Estimates, from a fitted model

# ML-estimated band gap [eV]
BaY2O4 (barium yttrium oxide) = 5.2
K4Mg(SnO3)2 = 3.3
Cs3NaP4S8 = 2.7
Li2NiSiTe4 = 0.58
Y2Co2MoO9 = 1.5
P63/mmc Sr3LaP3 = 1.2
NaInRh4O8 = 1.8
AlGa3NS2Cl5 = 4.1
Hf3S14Tl4 = 1.7
MnP2 (manganese diphosphide) = 0.38
SnS0.2Se0.8 = 0.9
AgZn2AlSe4 = 2.4
P21 O10H8I2Mn = 3.4
Eu3As2Te7 = 0.64
Mg2Cd8In2Te13 = 1.6
SiAg2BeO4 = 3.1
GaBS3 = 3.2
Bi3BTe0.98W0.02O9 = 2.7
Al1.6Ga0.4GeSe = 1.6
Ag2In2Ge0.4Si0.6Se6 = 1.7
ordered Zn0.5Hg0.5S = 1.7
Mg0.7Mn0.3GeN2 = 3.2
Ca3Er2O5Cl2 = 5.7
Zn0.84Sn0.16O = 3.2